Estimated by a model fitted to DFT

SiC(110) (F-43m)/PtS2(0001) (P-3m1) was studied in ML-estimated r2SCAN+rVV10, where its work of interfacial separation equals 0.6 J/m2. P4/mmm FePt(001) on Pnma Co2Si(001) was studied in ML-estimated r2SCAN+rVV10, where its work of interfacial separation equals 4.2 J/m2. Within ML-estimated r2SCAN+rVV10, Ti8C5(01-12) (R-3m)/LaMg2(100) (Fd-3m) is found to have a work of interfacial separation of 2.2 J/m2. Ta2GaC(0001) (P6_3/mmc)/Ge2As2Te5(0001) (P-3m1) was studied in ML-estimated r2SCAN+rVV10 (remark: this method failed a lab check: work of separation), where its work of interfacial separation equals 2.1 J/m2. Ti8C5(01-12) (R-3m)/CoB(110) (Pnma) was studied in ML-estimated r2SCAN+rVV10, where its work of interfacial separation equals 4.4 J/m2. Within ML-estimated r2SCAN+rVV10, Pm-3m LaCd(111) on Fm-3m YSe(100) is found to have a work of interfacial separation of 1 J/m2. P63/mmc Nb2GaC(0001) on P6/mmm VB2(10-11) was studied in ML-estimated r2SCAN+rVV10, where its work of interfacial separation equals 5 J/m2. Cu(111) (Fm-3m)/ScAlN2(110) (Pmc2_1) [wurtzite (10-10)] was studied in ML-estimated r2SCAN+rVV10 (remark: this method failed a lab check: work of separation), where its work of interfacial separation equals 1.9 J/m2. Within ML-estimated r2SCAN+rVV10, Ir(110) (Fm-3m)/VP(10-10) (P6_3/mmc) is found to have a work of interfacial separation of 4.3 J/m2. Within ML-estimated r2SCAN+rVV10, Au(001) deposited on S-terminated Ti2SC(0001) (remark: this method has passed no lab check, and failed one on pairs that react) is found to have a work of separation (WoS) of 1.3 J/m2. Within ML-estimated r2SCAN+rVV10, Pm-3m Sc3InN(110) on P21/c Ag2SiS3(001) (remark: this method failed a lab check: work of separation) is found to have a work of interfacial separation of 2.1 J/m2. Ti6O(10-10) (P-31c)/ZrTe(10-11) (P-6m2) was studied in ML-estimated r2SCAN+rVV10, where its work of interfacial separation equals 2.9 J/m2.